compound & space group & method & result \\
\hline
Li3InV2O8 & R3, #146 & ML-HSE06, on the structure from r²SCAN & high-frequency dielectric constant (HSE06) 3.27 \\
ScGa9N10 & P3m1, #156 & ML-r²SCAN & ε_inf 5.62 \\
La4Ga9Bi3O24 & Amm2, #38 & ML-r²SCAN & ε_inf 4.39 \\
HgAlIO6 & P-31c, #163 & ML-r²SCANh & ε_inf 3.87 \\
Ba9Te4W2O21 & R3c, #161 & ML-HSE06 & ε_inf 4.06 \\
SrMnF6 & R-3, #148 & ML-r²SCAN+U and HSE06 & ε_inf 2.28 \\
MgP2 & Pna21, #33 & ML-HSEsol & ε_inf 6.66 \\
LiIn2PSe2 & I-4m2, #119 & ML-r²SCAN and r²SCAN+rVV10 & ε_inf 6.62 \\
Ba(OH)2·H2O & Pmc21, #26 & ML-r²SCAN and r²SCAN+rVV10 & ε_inf 2.63 \\
C4H9ClO2S & P21/c, #14 & ML-r²SCAN and r²SCAN+rVV10 & ε_inf 2.57 \\
CdIn2S4 & Imma & ML-r²SCAN and r²SCAN+rVV10 & ε_inf 6.81 \\
ScSb3O6(AsO4)2 & R-3m, #166 & ML-r²SCAN & r2SCAN electronic dielectric constant 3.39 \\
Cs5SiBiAs2 & P1, #1 & ML-r²SCANh & ε_inf 5.34 \\
Ba3Se2O9 & P63/mmc & ML-r²SCAN+U and HSE06 & ε_inf 3.32 \\
TlNbO2F2 & Amm2 & ML-r²SCAN & r2SCAN electronic dielectric constant 3.96 \\
NaNbSnS4 & I-4, #82 & ML-r²SCANh & ε_inf 5.81 \\